Rough figures, taken from calculations and perturbed at random

Crystal	Space group	Case	Functional	Remark	Result
diamond cubic Si	Fd-3m	Te on Si's site next to interstitial O	approximate HSE06	-	E_bind (positive means attraction) for (Te(Si)-O(i))²⁺ from Te(Si)²⁺ + O(i)⁰ 0.34 eV
HfO2	Pca21	Sr on Hf's site next to Ta on Hf's site	approximate HSE06	some electrons of Sr_Hf–Ta_Hf(-5) may be the host's own; Sr_Hf–Ta_Hf(-5) may not be converged; some electrons of Sr_Hf–Ta_Hf(-6) may be the host's own; Sr_Hf–Ta_Hf(-6) may not be converged	(6-/5-) thermodynamic transition level above the valence band edge 6.45 eV
4H-SiC	P63mc	Ge on Si's site next to a vacancy of Si	approximate HSE06	Ge_Si–v_Si can rearrange into a lower defect; v_Si can rearrange into a lower defect	E_bind (positive means attraction) for EF = Ev + Eg/2 0.08 eV
wurtzite GaN	-	vacancy-assisted diffusion of substitutional Mg on Ga sites, q=-4	approximate HSE06	The guest and the vacancy have formal charges of one sign, so they may repel, and be kept together only by the definition	migration barrier in the (0 0 1) plane 1.75 eV
α-quartz SiO2	-	Na–C complex (Na(i)–C(O))	approximate HSE06	C_O–Na_i(+3) may not be converged; the host may rearrange around C_O–Na_i(+3)	E_bind (positive means attraction) for (C(O)-Na(i))³⁺ from C(O)²⁺ + Na(i)¹⁺ -1.85 eV
MgO	Fm-3m	Ga migration by the vacancy mechanism, rock-salt, on Mg's site, paired with a vacancy of Mg, charge -1	approximate r2SCAN	-	3D migration barrier 2 eV
HfZrO4	Pc, No. 7	Mg–C complex (Mg(Hf)–C(O)), an ordered alloy	approximate HSE06	-	E_bind (positive means attraction) for (C(O)-Mg(Hf))²⁻ from C(O)⁰ + Mg(Hf)²⁻ 0.31 eV
monoclinic ZrO2	P21/c	O vacancy	approximate HSE06	-	(0/1+) thermodynamic transition level below the conduction band edge 1.08 eV
alpha-Al2O3	-	H–vacancy complex (H(i)–V(O))	approximate HSE06	-	E_bind (positive means attraction) for n-type limit, EF = Ec 0.88 eV
wurtzite AlN	P63mc	Hf on Al's site next to Si on Al's site	approximate HSE06	-	(1+/2+) thermodynamic transition level below the conduction band edge 0.87 eV
zinc-blende BN	-	diffusion of interstitial Sn, q=+2	approximate r2SCAN	-	3D migration barrier 7.14 eV
zinc-blende GaAs	F-43m	In on Ga's site next to interstitial H	approximate HSE06	-	E_bind (positive means attraction) for (In(Ga)-H(i))¹⁻ from In(Ga)⁰ + H(i)¹⁻ -0.08 eV